{"compound": "TiO2 (titanium dioxide)", "space_group": "P2_1/c", "system": "Co interstitial defect, Δμ at the growth limit of lowest defect ΔH_f", "method": "ML-r2SCAN with HSE06 band edges", "remark": "further charges may be stable", "defect formation enthalpy with the Fermi energy at midgap [eV]": 0.74}
{"compound": "Bi2(CO3)3 (bismuth(III) carbonate)", "space_group": "Cm", "method": "ML-HSE06", "estimated band gap [eV]": 4.86}
{"compound": "Sr3Ca3Hf4Ti2N12", "space_group": "C2/m", "method": "ML-r2SCAN", "ΔH_f [eV per atom]": -1.65}
{"compound": "Ra6SrCa3Ni2Pt3", "space_group": "R-3m", "method": "ML-r2SCAN+rVV10", "ΔH_f [eV per atom]": -0.34}